Estimates only: a machine-learned model predicted what each named method would give, and no value below is a calculation or measurement. Some random noise has been added.

[ML-predicted r2SCAN+rVV10] The work of separation (relaxed separated slabs minus the joined interface, per unit area, with the impurity on its preferred side) for a layer of Cu(001) on a substrate of ZrC(110) (rock salt structure) with H at an areal density of 3.8 nm^-2 sandwiched between them (remark: this method has passed no lab check, and failed one on pairs that react) is 2.7 J/m2.
Q: What is the ML-predicted r2SCAN relaxed work of separation (impurity left on the energetically preferred surface) for Ag(111) deposited over 6.9 S atoms per square nanometre on Ca-ended orthorhombic perovskite-type CaTiO3(010) (remark: not checked against measurements)? A: 0.5 J/m2.
Using ML-predicted r2SCAN, we find that the work of separation (relaxed separated slabs minus the joined interface, per unit area, with the impurity on its preferred side) for the interface between Ti(0001) and TiB(210) (FeB structure) containing 7.7e14 C atoms per square centimetre (remark: not checked against measurements) is 3.99 J/m².
Going by ML-predicted r2SCAN, the work of adhesion (energy per area to part the interface into relaxed surfaces, leaving the impurity where the energy is lower) for the interface between Ir(111) and ZrO2(-111) (baddeleyite structure) containing 0.57 ML of S (remark: not checked against measurements) should be 0.2 J/m2.
According to ML-predicted r2SCAN, the relaxed work of separation (impurity left on the energetically preferred surface) for a film of TiAl(101) on anti-CdI2-type Ta2C(01-12) with 8.8e14 atoms/cm² of S at the interface (remark: not checked against measurements) equals about 1.9 J/m².
ML-predicted r2SCAN+rVV10 interfacial work of separation for Nb(110) on Zr-ended orthorhombic perovskite-type CaZrO3(010) with P at a dose of 5.5e14 cm^-2 between them (remark: this method failed a lab check: a work of adhesion's change between two substrates): 0.89 J/m2.
Modelling MgO(110) (rock salt structure) coated with Pt(111), with a sheet density of 5.7e14 B atoms per cm² at the boundary (remark: not checked against measurements) with ML-predicted r2SCAN, one finds that the film-substrate work of separation (including relaxation, with the impurity remaining on the surface where it is more stable) is 3.1 J/m².
For reference, the ML-predicted r2SCAN relaxed separation work for a film of W(110) on Ni2Si(210) (Co2Si structure) with B at a dose of 1.4e15 cm^-2 at the interface (remark: not checked against measurements) is 3.19 J/m².
The relaxed work of adhesion for Ag(111) bonded to Ta3N5(110) (pseudobrookite structure) with 6.2 atoms of Zr per square nanometre in between (remark: not checked against measurements), according to ML-predicted r2SCAN, is about 1.79 J/m².
Result for La(001) on YF3(010) (β-YF3 structure) with 1.1e15 atoms/cm² of F between them (remark: this method failed a lab check: a work of adhesion's change between two substrates), ML-predicted r2SCAN+rVV10 level, separation energy per unit area (after relaxation, impurity kept on the side that minimizes the energy): 1.0 J/m2.
[ML-predicted r2SCAN] The relaxed film-substrate work of separation for Li(110) deposited over C at a coverage of 0.62 ML on Ta2C(0001) (anti-CdI2 structure) (remark: not checked against measurements) is about 3.2 J/m².
This section concerns Pt(001) deposited over an amount of Cl equivalent to 1/3 ML on Pd-ended PdCoO2(0001) (delafossite structure) (remark: this method has passed no lab check, and failed one on pairs that react), whose relaxed work of separation in ML-predicted r2SCAN+rVV10 is 1.11 J/m².
